| compound | space group | functional | result |
|---|---|---|---|
| orthorhombic Sr2WO5 | Pnma | ML-r2SCAN+U and HSE06 | electronic permittivity 3.9 |
| ZrAgPS | P3m1 | ML-HSE06, on the structure from r2SCAN | electronic permittivity in HSE06 12 |